Approximate values: calculated results with some random noise added.

In the approximate r2SCAN description of migration of the Sn_Ni–V_Ni pair in Ni, the solute–vacancy pair binding energy (negative = repulsive) is 0.42 eV.
Here the interface segregation energy with respect to a bulk-like site in InP for Te incorporated on As or P sites at the In0.5Ga0.5As/InP(001) heterojunction interface (1.43×10¹⁴ per cm²) is given by approximate HSE06 as -0.14 eV.
Checked the approximate HSE06 pair binding energy (neutral defects, energy released on pairing) for the (Sc_Hf + W_Hf) complex in ordered Hf0.5Zr0.5O2 (Pc, an ordered alloy) and got about 2.64 eV.
The approximate HSE06 functional places the pair binding energy (neutral defects, energy released on pairing) for the (Ge_Si + H_i) complex in quartz (SiO2) (P3_221) at about 1.09 eV.
For the Gibbs energy of GB segregation for manganese in ruthenium at 600 K, the approximate r2SCAN value is -0.4 eV.
We consider C on Al's site next to interstitial H in alpha-Al2O3 (R-3c), for which the approximate HSE06 pair binding energy (neutral defects, energy released on pairing) is about 5.58 eV.
The approximate HSE06 value of the E(dopant in AlAs) − E(dopant in GaAs) for Mg incorporated on Al or Ga sites at the AlAs/GaAs(001) heterojunction interface (1.56×10¹⁴ per cm²) is 0.1 eV.
For the solute segregation energy ΔE_seg referenced to a bulk-like site in Si for F_i at the Ge/Si(001) heterointerface (1.69×10¹⁴ per cm²), the approximate r2SCAN value is about -0.19 eV.
